La3Ce2Ag5S10 [P213], (100)-oriented surface | ML-r2SCAN+rVV10 | surface energy σ 0.77 J/m²